Surrogate-model predictions

| Compound | Theory | Remark | Result |
|---|---|---|---|
| P4₂/mnm MoO₂(100) on top of F-43m Li₂AgSb(100) | ML-r2SCAN+rVV10 | this method failed a lab check: work of separation | ideal work of separation (W_sep) 1.16 J m-2 |
| Fm-3m Al(100) on top of P6₃/mmc AgCoO₂(0001) | ML-r2SCAN+rVV10 | this method failed a lab check: work of separation | ideal work of separation (W_sep) 2.37 J m-2 |
| Pnma IrGe(011) on top of P-3m1 SrMg₂Sb₂(10-11) | ML-r2SCAN+rVV10 | this method failed a lab check: work of separation | ideal work of separation (W_sep) 1.37 J m-2 |
| R-3m B(10-11) on top of R3m MoS₂(0001) | ML-r2SCAN+rVV10 | - | ideal work of separation (W_sep) 1.23 J m-2 |
| Fm-3m ZrC(100) on top of Pnma BaBr₂(100) | ML-r2SCAN+rVV10 | this method failed a lab check: work of separation | ideal work of separation (W_sep) 0.42 J m-2 |
| Pca2₁ CoAsS(010) on top of Fm-3m LiH(100) | ML-r2SCAN+rVV10 | - | ideal work of separation (W_sep) 0.5 J m-2 |
| P6₃/mmc Ru(10-11) on top of I4/mmm Ca₄Sb₂O(001) | ML-r2SCAN+rVV10 | this method failed a lab check: work of separation | ideal work of separation (W_sep) 1.97 J m-2 |
| Cmce Ga(001) on top of R-3m Sr₂NBr(10-14) | ML-r2SCAN+rVV10 | this method failed a lab check: work of separation | ideal work of separation (W_sep) 1.12 J m-2 |
| P4/mbm Mo3B2(110) on F-43m BP(111)B | ML-r2SCAN+rVV10 | this method failed a lab check: work of separation | ideal work of separation (W_sep) 3.22 J m-2 |
| C2/m Nb6C5(11-1) on Pm-3m LuMg(111) | ML-r2SCAN+rVV10 | - | ideal work of separation (W_sep) 3.64 J m-2 |
| P4/mmm CoPt(101) on top of P-3m1 Zr₅Te₆(10-11) | ML-r2SCAN+rVV10 | - | ideal work of separation (W_sep) 1.63 J m-2 |
| Cmcm Hf3AlN(021) on P42/mnm GeO2(101) | ML-r2SCAN+rVV10 | this method failed a lab check: work of separation | ideal work of separation (W_sep) 4.39 J m-2 |
| Pm-3m ErMg(100) on Fddd BaAu2P4(001) | ML-r2SCAN+rVV10 | this method failed a lab check: work of separation | ideal work of separation (W_sep) 2.92 J m-2 |
| Fm-3m LaTe(100) on top of Fm-3m ScSb(100) | ML-r2SCAN+rVV10 | - | ideal work of separation (W_sep) 0.9 J m-2 |
| I4/mcm RbN₃(001) on top of F-43m LiAlGe(110) | ML-r2SCAN+rVV10 | - | ideal work of separation (W_sep) 0.76 J m-2 |
| P4/nmm InBi(001) on top of I4/mmm Na₂HgO₂(001) | ML-r2SCAN+rVV10 | this method failed a lab check: work of separation | ideal work of separation (W_sep) 0.33 J m-2 |
| Fm-3m VN(100) on top of Cmcm CaTi₂O₄(001) | ML-r2SCAN+rVV10 | - | ideal work of separation (W_sep) 1.97 J m-2 |
| Pnma CaSnO₃(100) on top of Fm-3m Mg₂Si(110) | ML-r2SCAN+rVV10 | - | ideal work of separation (W_sep) 1.91 J m-2 |
| Im-3m Cs(110) on top of Fm-3m NaI(100) | ML-r2SCAN+rVV10 | this method failed a lab check: work of separation | ideal work of separation (W_sep) 0.25 J m-2 |
| P-3m1 Co₂AlSi₂(01-11) on top of C2/m NbTe₂(20-1) | ML-r2SCAN+rVV10 | - | ideal work of separation (W_sep) 0.83 J m-2 |
| P4/mbm Mo₃B₂(201) on top of Pm-3m TbZn(110) | ML-r2SCAN+rVV10 | - | ideal work of separation (W_sep) 3.58 J m-2 |
| Pm-3m LaZn(111) on P4/mmm CoPt(001) | ML-r2SCAN+rVV10 | - | ideal work of separation (W_sep) 3.57 J m-2 |
| P-3m1 PdTe₂(0001) on top of I4/m Nb₅Te₄(100) | ML-r2SCAN+rVV10 | - | ideal work of separation (W_sep) 0.36 J m-2 |
| P4/mmm FePt(101) on P6222 NbSi2(10-10) | ML-r2SCAN+rVV10 | - | ideal work of separation (W_sep) 3.63 J m-2 |
| Pm-3m ScAl₃(100) on top of P2₁/m HfSe₃(001) | ML-r2SCAN+rVV10 | this method failed a lab check: work of separation | ideal work of separation (W_sep) 1.18 J m-2 |
| P4/mmm NbIr(101) on top of F-43m AlSb(111)A | ML-r2SCAN+rVV10 | this method failed a lab check: work of separation | ideal work of separation (W_sep) 2.58 J m-2 |
| Fm-3m AgBr(100) on top of Pn-3m Cu₂O(110) | ML-r2SCAN+rVV10 | - | ideal work of separation (W_sep) 1.13 J m-2 |
| Pm-3m ScPd₃(100) on top of Pm-3m AuZn(110) | ML-r2SCAN+rVV10 | - | ideal work of separation (W_sep) 3.01 J m-2 |
| Fd-3m NdMg₂(111) on top of P6₃/mmc Nb₂GaC(0001) | ML-r2SCAN+rVV10 | - | ideal work of separation (W_sep) 3.05 J m-2 |
| Fd-3m C(110) on top of Immm Sr₂PdO₃(001) | ML-r2SCAN+rVV10 | - | ideal work of separation (W_sep) 0.69 J m-2 |
| P4/mmm TiAl(001) on top of F-43m ZnS(110) | ML-r2SCAN+rVV10 | this method failed a lab check: work of separation | ideal work of separation (W_sep) 2.81 J m-2 |
| Rh(001) on a Ga-terminated 211 MAX-structured Ti₂GaC(0001) substrate | ML-r2SCAN+rVV10 | this method has passed no lab check, and failed one on pairs that react | separation work 4.98 J m-2 |